# Surrogate-model predictions for real and hypothetical materials (not calculations)

Task: estimate the ML-r2SCAN+rVV10 result for RbGdTe4 (I-4m2) (300 K).
Answer: median group velocity vg of the heat carriers 1.54 km s⁻¹

Q: What does ML-r²SCAN give for SrZrRuO5 (C2/c) (300 K)?
A: The median group velocity vg of the heat carriers is 2.86 km s⁻¹.

Q: What does ML-r2SCAN+rVV10 give for Mg3Zr3Bi10As8PSe18 (P-1) (300 K)?
A: The median group velocity vg of the heat carriers is 1.43 km s⁻¹.

Q: What does ML-r2SCAN+rVV10 give for ordered Ge0.5Sn0.5Se0.5S1.5 (Pmn21) (300 K)?
A: The median group velocity vg of the heat carriers is 2.27 km s⁻¹.